Cmcm Pd3Te2(010)/F-43m CdS(110) stack by ML-r2SCAN+rVV10 (remark: this method failed a lab check) -> ideal work of separation (W_sep) 0.89 J/m2
P63/m Ba4Ta2O9(10-10)/Pnma YCuS2(101) stack, coincidence cell 4 by ML-r2SCAN+rVV10 (remark: this method failed a lab check) -> ideal work of separation (W_sep) 0.92 J/m2
Fm-3m Cu(100) on I-42d SiO2(101) by ML-r2SCAN+rVV10 (remark: this method failed a lab check) -> ideal work of separation (W_sep) 1.83 J/m2
Fm-3m ThN(100)/Fm-3m SrSe(100) stack by ML-r2SCAN+rVV10 (remark: this method failed a lab check) -> ideal work of separation (W_sep) 0.68 J/m2
P63/mcm Ta5N6(0001)/Fd-3m PrPt2(100) stack, coincidence cell 2 by ML-r2SCAN+rVV10 (remark: this method failed a lab check) -> ideal work of separation (W_sep) 3.16 J/m2
I4/mmm Ca2ZnN2(001)/Pnna GeAsSe(001) stack by ML-r2SCAN+rVV10 (remark: this method failed a lab check) -> ideal work of separation (W_sep) 0.56 J/m2
Pm-3n Mo3Ga(110)/R3m Sb2TeSe2(0001) stack by ML-r2SCAN+rVV10 (remark: this method failed a lab check) -> ideal work of separation (W_sep) 2.66 J/m2
C2/c Li3TaO4(010)/Pn-3m Cu2O(110) stack by ML-r2SCAN+rVV10 (remark: this method failed a lab check) -> ideal work of separation (W_sep) 1.22 J/m2
F-43m GaN(110)/I-42m Cu2ZnGeS4(001) stack by ML-r2SCAN+rVV10 (remark: this method failed a lab check) -> ideal work of separation (W_sep) 1.00 J/m2
P42/mnm MgF2(110)/F-43m TmNiSb(110) stack, coincidence cell 2 by ML-r2SCAN+rVV10 (remark: this method failed a lab check) -> ideal work of separation (W_sep) 0.81 J/m2
Fm-3m Cu(100)/I4/mmm Ba3In2O6(001) stack by ML-r2SCAN+rVV10 (remark: this method failed a lab check) -> ideal work of separation (W_sep) 1.02 J/m2
P4/mmm BaNb4O6(001)/Cmcm FeAl6(001) stack by ML-r2SCAN+rVV10 (remark: this method failed a lab check) -> ideal work of separation (W_sep) 1.56 J/m2
P21 HfZrO4(001) [ferroelectric hafnia (100)]/Fm-3m Al(100) stack by ML-r2SCAN+rVV10 (remark: this method failed a lab check) -> ideal work of separation (W_sep) 1.55 J/m2
P4/mmm TiAl(101)/P6/mmm HfB2(0001) stack by ML-r2SCAN+rVV10 (remark: this method failed a lab check) -> ideal work of separation (W_sep) 5.54 J/m2
F-43m CuBr(110)/4H SiC(10-10) stack by ML-r2SCAN+rVV10 (remark: this method failed a lab check) -> ideal work of separation (W_sep) 1.54 J/m2
I4/mmm Tb2O2Te(103)/Pnma SnSe(100) stack by ML-r2SCAN+rVV10 (remark: this method failed a lab check) -> ideal work of separation (W_sep) 0.63 J/m2
Fm-3m SnTe(100)/Cmc21 Ag2GeS3(110) stack, coincidence cell 2 by ML-r2SCAN+rVV10 (remark: this method failed a lab check) -> ideal work of separation (W_sep) 0.56 J/m2
I41/amd Sn(110)/C2/m Lu2Si2O7(110) stack by ML-r2SCAN+rVV10 (remark: this method failed a lab check) -> ideal work of separation (W_sep) 0.49 J/m2
Fm-3m Co2MnAl(110)/Fm-3m Cu(110) stack, coincidence cell 3 by ML-r2SCAN+rVV10 (remark: this method failed a lab check) -> ideal work of separation (W_sep) 3.51 J/m2
P6/mmm LaCu2(10-10)/P42/mnm MoO2(001) stack by ML-r2SCAN+rVV10 (remark: this method failed a lab check) -> ideal work of separation (W_sep) 2.87 J/m2
P6/mmm LaZn5(0001)/P3121 Se(10-10) stack by ML-r2SCAN+rVV10 (remark: this method failed a lab check) -> ideal work of separation (W_sep) 2.17 J/m2
P4/mbm Mo3B2(100)/F-43m TiPtSn(110) stack by ML-r2SCAN+rVV10 (remark: this method failed a lab check) -> ideal work of separation (W_sep) 3.81 J/m2
Pnma NiGe(101)/P6/mmm VB2(10-11) stack by ML-r2SCAN+rVV10 (remark: this method failed a lab check) -> ideal work of separation (W_sep) 2.89 J/m2
Pm-3m SrMg(100)/P21/c Sr2B2O5(001) stack by ML-r2SCAN+rVV10 (remark: this method failed a lab check) -> ideal work of separation (W_sep) 0.81 J/m2